compound & space group & theory & remark & maximum zone-center phonon frequency (no LO-TO splitting) [1/cm] \\
\hline
Al$_5$Ga$_4$Ge$_2$P$_3$S$_5$ & I$\bar{4}$2d & ML-HSE06+D3 & without LO-TO splitting & 473 \\